These notes report only estimates from a machine-learned model of what the named methods would give, not calculations or measurements. Some random noise has been added.

The predicted pair binding strength (energy by which the neutral pair lies below its separate neutral constituents) for the Se-on-N substitution as a nearest neighbour of substitutional As on the Ga site in GaN, using ML-HSE06, is 0.22 eV.
[ML-HSE06] The pair binding strength (energy by which the neutral pair lies below its separate neutral constituents) for the 1NN complex of Au occupying one B site with Mn at an interstitial site in cubic BN is 4.2 eV.
Estimated neutral binding energy (referenced to the two isolated neutral defects, positive if pairing is favoured) for the centre in Si2N2O (Cmc21) resulting from the capture of an interstitial S atom by a vacancy on the O sublattice (ML-HSE06): 6.79 eV.
The binding energy (neutral pair relative to its separate neutral parts, positive if bound) for the nearest-neighbour pair of N on the Te sublattice and the N_i defect in zinc-blende CdTe, according to ML-HSE06, is 3.55 eV.
System: a single Mo vacancy next to an empty Te lattice site in monolayer MoTe2; functional: ML-HSE06; binding energy (energy released when two neutral defects form a neutral pair): about 2.0 eV.
For the 1NN complex of the As-on-O substitution with an interstitial Nb atom in SiO2 (P3221), we find the ML-HSE06 pair binding strength (energy by which the neutral pair lies below its separate neutral constituents) to be about 5.3 eV.
The ML-HSE06 functional places the neutral-pair binding energy for an interstitial Ag atom with Br occupying one O site as its nearest neighbour in rock-salt MgO at about -0.12 eV.
System: the first-neighbour pair formed by one Mo atom in place of a host Ga atom and a single H atom replacing Sb in GaSb (F-43m); functional: ML-HSE06; association energy (energy released on pairing, with all species neutral): about 1.7 eV.
Applied to a defect pair in HfSiO4 with one B atom in an interstitial position next to the Ta-on-Si substitution, ML-HSE06 gives the association energy (energy released on pairing, with all species neutral) as about 0.57 eV.
ML-HSE06 puts the binding energy (cost of moving the two defects far apart, all species neutral) for an extra N atom between lattice sites and the Te-on-O substitution on neighbouring sites in SiO2 (P3221) at 0.9 eV.
The ML-HSE06 number for the neutral-state binding energy of a defect pair in rutile TiO2 with Li on the Ti sublattice next to one Cr atom in an interstitial position is 5.6 eV.
The ML-HSE06 prediction for the defect-pair binding energy (all species neutral, positive for attraction) of the Ga-on-B substitution and the Al_i defect side by side in BN (P63/mmc) is about 2.6 eV.
Here the binding energy (drop in energy from two distant neutral defects to one neutral pair) for the 1NN complex of N substituting for O with S occupying one O site in SiO2 is given by ML-HSE06 as 0.31 eV.
